Machine-learning estimates, not calculations

Task: estimate the estimated r2SCAN+rVV10 result for NdHg(111) on palladium silicide (11-21).
Answer: work of separation 2.51 J/m²

Q: What does estimated r2SCAN+rVV10 give for P41212 TeO2(110) on Pnma YF3(101)?
A: The work of separation is 0.41 J/m².

Q: What does estimated r2SCAN+rVV10 give for I41/amd Sn(100) on Ibam Ba2ZnBi2(110) (remark: this method failed a lab check: work of separation)?
A: The work of separation is 0.81 J/m².

Q: What does estimated r2SCAN+rVV10 give for ZrW2(110) on Na2PtO2(011) (remark: this method failed a lab check: work of separation)?
A: The work of separation is 1.45 J/m².

Q: What does estimated r2SCAN+rVV10 give for K2HgO2(001) on lithium fluoride (100)?
A: The work of separation is 0.26 J/m².

Task: estimate the estimated r2SCAN+rVV10 result for Im-3m Li(111) on Cmcm NiB(110).
Answer: work of separation 2.98 J/m²

Task: estimate the estimated r2SCAN+rVV10 result for rubidium calcium fluoride (110) on bismuth phosphate (10-10).
Answer: work of separation 1.1 J/m²

Q: What does estimated r2SCAN+rVV10 give for palladium diarsenide (111) on V6C5(0001)?
A: The work of separation is 3.13 J/m².

Task: estimate the estimated r2SCAN+rVV10 result for iron(110) on Hf5Ge3(10-11).
Answer: work of separation 3.75 J/m²

Q: What does estimated r2SCAN+rVV10 give for platinum(100) on neodymium scandate (100) (remark: this method failed a lab check: work of separation)?
A: The work of separation is 2.09 J/m².

Q: What does estimated r2SCAN+rVV10 give for RbNdSe2(0001) on CaMg2As2(0001)?
A: The work of separation is 0.29 J/m².

Task: estimate the estimated r2SCAN+rVV10 result for YCo5(10-10) on Ba3As2O8(0001) (remark: this method failed a lab check: work of separation).
Answer: work of separation 0.96 J/m²

Task: estimate the estimated r2SCAN+rVV10 result for potassium(110) in contact with yttrium orthoaluminate (001) (remark: this method failed a lab check: a work of adhesion's change between two substrates).
Answer: work of separation 0.57 J/m²

Task: estimate the estimated r2SCAN+rVV10 result for silver(110) on SrTl(100).
Answer: work of separation 1.97 J/m²

Task: estimate the estimated r2SCAN+rVV10 result for Nb(110) on Al-ended LiAlO2(101) (γ-LiAlO2 structure) (remark: this method failed a lab check: a work of adhesion's change between two substrates).
Answer: work of separation 2.07 J/m²

Q: What does estimated r2SCAN+rVV10 give for zirconium monogermanide (001) on triiron aluminide (100)?
A: The work of separation is 3.41 J/m².

Task: estimate the estimated r2SCAN+rVV10 result for cesium(110) on diniobium carbide (100).
Answer: work of separation 0.76 J/m²

Task: estimate the estimated r2SCAN+rVV10 result for Hf3AlN(001) on sodium chloride (110) (remark: this method failed a lab check: work of separation).
Answer: work of separation 0.7 J/m²

Q: What does estimated r2SCAN+rVV10 give for Ti2GaC(0001) on GeAsSe(001) (remark: this method failed a lab check: work of separation)?
A: The work of separation is 2.67 J/m².

Q: What does estimated r2SCAN+rVV10 give for P63/mmc MnAs(10-10) on P42/mnm CrO2(110)?
A: The work of separation is 1.21 J/m².

Q: What does estimated r2SCAN+rVV10 give for rhombohedral germanium telluride (11-20) on barium stannate (100)?
A: The work of separation is 1.03 J/m².

Task: estimate the estimated r2SCAN+rVV10 result for aluminum(111) in contact with Ti-terminated Ti2GaC(0001) (remark: this method has passed no lab check, and failed one on pairs that react).
Answer: work of separation 3.74 J/m²

Q: What does estimated r2SCAN+rVV10 give for Pnnm CuSe2(101) on P63mc KSnAs(10-10) (remark: this method failed a lab check: work of separation)?
A: The work of separation is 0.78 J/m².

Task: estimate the estimated r2SCAN+rVV10 result for R-3c LaCuO3(10-14) on I-42d ZnGeP2(110) (remark: this method failed a lab check: work of separation).
Answer: work of separation 2.65 J/m²

Task: estimate the estimated r2SCAN+rVV10 result for Fd-3m LuRh2(110) on P63/mmc Ti3Al(0001).
Answer: work of separation 4.83 J/m²

Q: What does estimated r2SCAN+rVV10 give for yttrium(0001) in contact with hafnium nitride (110) (remark: this method has passed no lab check, and failed one on pairs that react)?
A: The work of separation is 3.56 J/m².

Q: What does estimated r2SCAN+rVV10 give for chrome carbide (001) on silver chloride (100) (remark: this method failed a lab check: work of separation)?
A: The work of separation is 1.64 J/m².

Task: estimate the estimated r2SCAN+rVV10 result for Y2BiO2(001) on iron platinum (001).
Answer: work of separation 3.23 J/m²

Task: estimate the estimated r2SCAN+rVV10 result for Li2PdO2(001) on KPrTe2(10-14).
Answer: work of separation 0.54 J/m²

Task: estimate the estimated r2SCAN+rVV10 result for rhodium(111) on Mo3Ge(100).
Answer: work of separation 4.62 J/m²

Q: What does estimated r2SCAN+rVV10 give for Sr2Nb5O9(001) on magnesium antimonate (100) (remark: this method failed a lab check: work of separation)?
A: The work of separation is 2.03 J/m².

Q: What does estimated r2SCAN+rVV10 give for xenon(111) on cadmium diphosphide (100)?
A: The work of separation is 0.17 J/m².